ML estimates for real and hypothetical materials (not calculations):

formula & method & valence offset (film less substrate) [eV] \\
\hline
orthorhombic CaB$_2$O$_4$(001)/cubic ZrO$_2$(110) & ML-r2SCAN+rVV10 with HSE06 band edges & -0.88 \\
monoclinic La$_2$Si$_2$O$_7$(011)/orthorhombic Bi$_2$TeO$_6$(010) & ML-r2SCAN+rVV10 with HSE06 band edges & -0.13 \\
hexagonal MoSe$_2$(0001)/tetragonal MgSiAs$_2$(100) & ML-r2SCAN+rVV10 with HSE06 band edges & -0.13 \\
R-3c FeBO3(0001) on Pbcm TlF(100) & ML-r2SCAN+rVV10 with HSE06 band edges & -2.04 \\